Predictions of a model fitted to DFT for possibly hypothetical materials (not simulated directly).

[ML-r²SCAN with HSE06 band edges] AlN (F-43m, no. 216), C-for-N substitution (remark: further charges may be stable): transition level above valence band (0/-1) = 2.1 eV
[ML-r2SCAN] Ca3ScP3 (P213): mean electron effective mass = 3 electron masses